Machine-learning estimates, not calculations

With ML-estimated r2SCAN+rVV10, we obtain for P4/mmm TiAl(001) on Fm-3m BaF2(111) (remark: this method failed a lab check: work of separation) a work of separation of 0.7 J m-2.
With ML-estimated r2SCAN+rVV10, we obtain for a film of hexagonal PtSb(101̄0) on cubic GaAs(100) (remark: this method failed a lab check: work of separation) a work of separation of 1.2 J m-2.
With ML-estimated r2SCAN+rVV10, we obtain for P21/c La2Si2O7(001) on P42/mnm TiO2(101) a work of separation of 1.7 J m-2.
With ML-estimated r2SCAN+rVV10, we obtain for a film of tetragonal InGaP₂(001) [zincblende (100)] on orthorhombic LaOS(201) a work of separation of 0.9 J m-2.
With ML-estimated r2SCAN+rVV10, we obtain for a film of trigonal Ag₂F(101̄0) on tetragonal PdHg(110) a work of separation of 1.4 J m-2.
Calculations on a film of cubic LaCd(100) on tetragonal Pd₄S(001) with ML-estimated r2SCAN+rVV10 yield a work of separation of 4.1 J m-2.
Calculations on P6/mmm YGa2(10-11) on R-3m B6As(01-12) with ML-estimated r2SCAN+rVV10 (remark: this method failed a lab check: work of separation) yield a work of separation of 2.3 J m-2.
With ML-estimated r2SCAN+rVV10, we obtain for Im-3m Mo(111) on R-3m NaHoS2(0001) (remark: this method failed a lab check: work of separation) a work of separation of 1.4 J m-2.